Within ML-r2SCAN+rVV10, the (1-11) surface of K4Np5Cl15 (P1) is found to have a surface energy σ of 0.30 J/m2.
Sr₁₄H₁₄CdN₆O₃S₂ (C2/c) was studied in ML-HSE06, where its estimated electronic band gap equals 3.35 eV.
Within ML-r2SCAN, NiAs on GaP(110) is found to have an interface energy of 0.90 J/m2.
amorphous Fe79Mg21 oxynitride with 15% N was studied in ML-r2SCAN+rVV10 (remark: a learned potential made the glass), where its Young's modulus equals 111 GPa.
amorphous As70Ti30 oxynitride with 7% N was studied in ML-r2SCAN (remark: a learned potential made the glass), where its estimated energy gap including band tails equals 2.56 eV.
SiCuSb₂ (P4/nmm) was studied in ML-r2SCAN, where its average linear thermal expansion coefficient at room temperature equals 14.7 ppm/K.
Within ML-r2SCAN+D3, a-Ge₀.₃₇S₀.₂₈Te₀.₁₉Ga₀.₁₆ (remark: a learned potential made the glass) is found to have an energy of formation of -0.19 eV/atom.
Within an ML model of the study of adsorption in HSE06+D4 (starting from r2SCAN's structures), the (103) surface of Mg2VO3 (I4/mmm) is found to have a ΔE_ads(OH) at the HSE06-D4 level of -1.40 eV.